Machine-learning estimates, not calculations

diamond cubic Si, nearest-neighbour pair of one Fe atom in place of a host Si atom and substitutional Cl on the Si site / ML-estimated HSE06 (remark: shallow levels aren't counted) / charge transition level (+2/+1) below the conduction band minimum: 0.7 eV
4H-SiC, As at a site normally held by Si and substitutional S on the C site on neighbouring sites / surrogate HSE06 / neutral complex dissociation energy: 1.05 eV
cuprite Cu2O, N_int(+3) / ML-estimated HSE06 / diffusion barrier: 1.05 eV
α-quartz SiO2, C_Si-Cr_i pair / ML-estimated HSE06 / binding energy for E_F pinned at the valence band's top: 0.62 eV
wurtzite GaN, Mn_Ga-W_Ga pair / estimated HSE06 / binding energy evaluated at mid-gap: 1.27 eV
bixbyite In2O3, C substituting for O in the first coordination shell of substitutional Nb on the In site / ML-HSE06 / binding energy (positive if they attract) (C_O(+6) + Nb_In(+2) → C_O–Nb_In(+8)): -3.43 eV
cassiterite (SnO2), Mo-on-Sn substitution immediately neighbouring the Ta-on-Sn substitution / surrogate HSE06 / E_B (neutral): 0.21 eV
diamond, Ge_C-V_C pair / ML-HSE06 / binding energy (positive if they attract) (Ge_C(0) + v_C(+1) → Ge_C–v_C(+1)): 5.86 eV
monoclinic HfO2, single Sr atom replacing Hf and Mn on the Hf sublattice on neighbouring sites / ML-HSE06 (remark: shallow levels aren't counted) / (+1/0) level measured from the valence band maximum: 0.79 eV
rock-salt MgO, Mn at a site normally held by Mg directly beside Cl substituting for O / ML-HSE06 / neutral complex dissociation energy: 1.8 eV
fluorite CaF2, S_F-Se_F pair / ML-HSE06 (remark: shallow levels aren't counted) / transition level for -1/-2 relative to the VBM: 5.49 eV
Ga2O3 in C2/m, Ni interstitial [0], β-phase / ML-predicted r2SCAN / hopping barrier for long-range diffusion: 0.33 eV
monoclinic ZrO2, W on Zr's site next to interstitial C / ML-estimated HSE06 (remark: shallow levels aren't counted) / -3/-4 transition level relative to the CBM (downward): 0.04 eV
cubic Y2O3, Mg replacing an Y atom paired with substitutional Mo on the Y sublattice / surrogate HSE06 / reaction energy gain for Mg_Y(-1) + Mo_Y(+3) → Mg_Y–Mo_Y(+2): 1.1 eV
beta-Si3N4 in P63/m, 1NN complex of one H atom in an interstitial position with Zr occupying one Si site / estimated HSE06 / binding energy at E_F = the valence band's top: 0.31 eV
bulk 2H-MoS2, Hf substituting for Mo directly beside Ni occupying one Mo site / surrogate HSE06 / fixed-charge binding energy for Hf_Mo(-1) + Ni_Mo(0) → Hf_Mo–Ni_Mo(-1): 0.39 eV
α-Al2O3, Lu on Al's site next to a vacancy of Al / estimated HSE06 / pair binding energy at total charge 0: 0.84 eV
wurtzite AlN, vacancy-assisted Ta on Al sites (with V_Al) with charge -1 / estimated r2SCAN / rate-limiting migration barrier: 2.98 eV
zincite (ZnO), interstitial Li atom and the Si_Zn substitutional defect on neighbouring sites / ML-HSE06 / binding energy associated with Si_Zn(+2) + Li_i(+1) → Si_Zn–Li_i(+3): -1.03 eV
CuAu-I ordered InGaAs2 in P-4m2, Y_Ga substitution beside substitutional Cl on the As sublattice, an ordered alloy / ML-estimated HSE06 / binding energy (positive if they attract) (Cl_As(+2) + Y_Ga(0) → Cl_As–Y_Ga(+2)): 0.39 eV
sphalerite-type CdTe, Na at an interstitial site with the Br-on-Te substitution as its nearest neighbour / ML-predicted HSE06 (remark: shallow levels aren't counted) / thermodynamic +2/0 level above the valence band: 1.4 eV
rhombohedral YOF, Au(i)^-1 / estimated r2SCAN / migration energy: 1.4 eV
BN in F-43m, substitutional Mg on the B site immediately neighbouring Ge substituting for B / ML-predicted HSE06 / neutral binding energy: 5.65 eV
cubic ZnSe, C in place of one Se atom paired with interstitial F / ML-predicted HSE06 / fixed-charge binding energy for C_Se(0) + F_i(+1) → C_Se–F_i(+1): 1.85 eV
zinc-blende GaAs, Se_As substitutional defect in the first coordination shell of Sr on the Ga sublattice / ML-HSE06 / defect-pair binding energy for Se_As(+1) + Sr_Ga(-1) → Se_As–Sr_Ga(0): 0.69 eV
tetragonal SrTiO3 in I4/mcm, nearest-neighbor pair of a vacancy on the Sr site and Be on the Ti site / ML-HSE06 / binding energy with pair and constituents neutral: 0.94 eV
HfZrO4 in Pc, Al_Hf-W_Zr complex, an ordered alloy / ML-HSE06 / binding energy (Fermi level at mid-gap): 0.71 eV
BeO, Ge interstitial with charge +4, wurtzite / ML-HSE06 / long-range migration barrier: 2.68 eV
WSe2 in P63/mmc, Si migration by the interstitial mechanism, bulk 2H, charge 0 / estimated HSE06 / migration barrier: 0.99 eV
2H-WS2 in P63/mmc, Se on S's site next to interstitial Mn / ML-estimated HSE06 (remark: shallow levels aren't counted) / E(+1/0) − E_VBM: 1.27 eV
hexagonal La2O3, single Cl interstitial immediately neighbouring the Mn-on-La substitution / ML-estimated HSE06 (remark: shallow levels aren't counted) / transition level for 0/-1 relative to the VBM: 2.59 eV
diamond-cubic Ge in Fd-3m, K interstitial beside Cr substituting for Ge / estimated HSE06 / binding energy, neutral complex from neutral partners: 0.2 eV